Compound	Symmetry	Case	Theory	Remark	Result
a-HfO2/crystalline Cu3MoAg4 interface	-	-	ML-r²SCAN	a learned potential made the glass	work of adhesion W_ad for rigid separation 1.04 J m⁻²
delta-gadolinium pyrosilicate	Pnma, #62	O vacancy defect (VO), in the growth that favours it most	ML-r²SCAN with HSE06 band edges	further charges may be stable	formation energy ΔE_f with the Fermi level at the center of the bandgap 1.02 eV
Se-Sb-S-Ge glass (24 at.% Sb, 19 at.% S and 5 at.% Ge, balance Se)	-	-	ML-r²SCAN+rVV10	a learned potential made the glass	modulus of elasticity in tension 17.7 GPa
orthorhombic Pb4AuK3(110) slab	Pmmn, #59	from the bulk band edges	ML-r²SCAN	-	valence band maximum below the vacuum level 2.49 eV
hexagonal Cr2AlC(0001)/monoclinic V2O5(001) interface	-	-	ML-r²SCAN+rVV10 with HSE06 band edges	this method failed a lab check	Φ_Bn 0.30 eV
orthorhombic Cs2SrN12	Cmcm, #63	Pr replacing Sr (PrSr)	ML-r²SCAN with HSE06 band edges	further charges may be stable; 4f levels left out	(+/0) donor level above the valence band 3.88 eV
trigonal RbSeO2F	P312, #149	-	ML-HSE	-	estimated band gap E_g 5.23 eV
TaFeOsAl	F-43m	Ta vacancy	ML-HSE	further charges may be stable	acceptor ionization energy (0/-) 0.40 eV
Zr-La-Si-O glass (cation ratio Zr:La:Si = 82:11:7)	-	-	ML-r²SCAN with HSE06's shift	a learned potential made the glass; this method failed a lab check	estimated Tauc bandgap E_g 5.19 eV
As(0001)–monolayer BiOBr interface	-	-	ML-r²SCAN+rVV10	-	work of adhesion W_adh for rigid separation 0.24 J m⁻²
orthorhombic CuFrF5	Immm, #71	-	ML-r²SCAN+U	-	estimated band gap E_g 0.94 eV
orthorhombic magnesium tin nitride	-	Sn antisite on the N site (SnN)	ML-DD-RSH-CAM	further charges may be stable	(+/0) donor level above the valence band 1.94 eV